Estimates, from a fitted model

For each compound: ML-estimated hardness [gigapascals]; ML-estimated volume per atom [Å³ per atom]; ML-estimated polycrystalline bulk modulus [GPa]; ML-estimated Debye temperature [K]; ML-estimated highest phonon frequency [cm^-1]
Nb-Rh compound Nb0.94Rh0.06 | 2.32 17.7 185 278 243
HfH | 5.7 12.2 125 316 1420
Sr3CaTi4O12 (strontium calcium titanium oxide) | 9.2 11.8 170 555 769
CoNi3B4 (cobalt nickel boride) | 14.9 8.0 261 649 772
Hf3CuC2 (hafnium copper carbide) | 10.5 14.4 180 387 625
hexagonal MnP2 (manganese diphosphide) (space group P6/mmm) | 11.1 13.2 132 679 493
B1 S1 Ti2 | 10.6 13.1 164 651 618
ZnAl4Ru | 5.8 15.3 117 448 408